Rough figures, taken from calculations and perturbed at random

{"formula": "hexagonal lanthanum oxide", "sg": "P-3m1, no. 164", "case": "migration of the Ru interstitial, q = +2", "xc": "approximate r²SCAN", "remark": "If the spin changes on the way, to 2 unpaired electrons, the barrier in r2SCAN could be as low as 2.71 eV; If the spin changes on the way, to 2 unpaired electrons, the barrier in HSE06 could be as low as 2.69 eV", "ΔE_m for migration in the (0 0 1) plane [eV]": 3.18}
{"formula": "C-type yttrium oxide", "case": "pair made of H in an interstitial position and H in an interstitial position (Hᵢ–Hᵢ)", "xc": "approximate HSE", "binding energy E_b (positive = bound) for (Hᵢ–Hᵢ)[2+] formed from Hᵢ[1+] + Hᵢ[1+] [eV]": -0.2}
{"formula": "rutile tin dioxide", "sg": "P4₂/mnm, no. 136", "case": "migration of the Co interstitial, q = +2, unpaired electrons: 3", "xc": "approximate r²SCAN", "migration barrier height along [0 0 1] [eV]": 0.69}
{"formula": "ordered Hf₀.₅Zr₀.₅O₂", "sg": "Pc, no. 7", "case": "pair made of Al replacing Hf and N replacing O (Al_Hf–N_O), ordered arrangement of the alloy atoms", "xc": "approximate HSE", "remark": "the host may rearrange around Al_Hf–N_O(+6); Al_Hf–N_O(+6) may not be converged; Al_Hf–N_O(+4) has rearranged away from the named sites", "transition level ε(6+/4+) measured from the VBM [eV]": 0.8}
{"formula": "rhombohedral lanthanum aluminate", "case": "pair made of Mg replacing Al and an O vacancy (Mg_Al–V_O)", "xc": "approximate HSE", "binding energy E_b (positive = bound) for (Mg_Al–V_O)[0] formed from Mg_Al[1-] + V_O[1+] [eV]": 0.62}
{"formula": "cubic calcium fluoride", "case": "pair made of Y replacing Ca and a Ca vacancy (Y_Ca–V_Ca)", "xc": "approximate HSE", "binding energy E_b (positive = bound) for (Y_Ca–V_Ca)[0] formed from Y_Ca[1+] + V_Ca[1-] [eV]": 0.77}
{"formula": "beta-gallium oxide", "case": "pair made of Si replacing Ga and H in an interstitial position (Si_Ga–Hᵢ)", "xc": "approximate HSE", "binding energy E_b (positive = bound) for (Si_Ga–Hᵢ)[0] formed from Si_Ga[1+] + Hᵢ[1+] + 2 e⁻ [eV]": 0.1}
{"formula": "TiO2", "sg": "I41/amd", "case": "La migration by the interstitial mechanism, anatase, charge +3", "xc": "approximate HSE", "ΔE_m for migration in the (0 0 1) plane [eV]": 1.69}